Within ML-DD-RSH-CAM, the Br$_\text{S}$ defect in Rb$_2$S (rubidium sulphide) (Fm$\bar{3}$m) (remark: further charges may be stable) is found to have a (+/0) thermodynamic transition level above the valence band edge of 4.25 eV.
The F$_\text{S}$ defect in BiInS$_3$ (Pnma) was studied in ML-HSE (remark: further charges may be stable), where its (+/0) thermodynamic transition level above the valence band edge equals 2.20 eV.